Surrogate-model predictions

{"formula": "R-3m SrSn2As2(0001) on P-3m1 MgO2H2(0001)", "xc": "ML-predicted r²SCAN+rVV10", "remark": "this method failed a lab check: work of separation", "work of separation [J/m²]": 0.23}
{"formula": "film of I41/amd WB(001) on I4/mcm KInTe2(211)", "xc": "ML-predicted r²SCAN+rVV10", "remark": "this method failed a lab check: work of separation", "work of separation [J/m²]": 0.95}